# Learned estimates of DFT results for known or invented materials (not simulated directly)

[ML-r²SCAN] a-(MgO)₀.₅₉₁(Al₂O₃)₀.₂₄₈(Ta₂O₅)₀.₀₉₄(SiO₂)₀.₀₆₇ (remark: a learned potential made the glass): predicted gap with tail states = 4.03 eV
[ML-HSE06] Sr4Zr3TiO12 (Cm): electronic permittivity = 4.16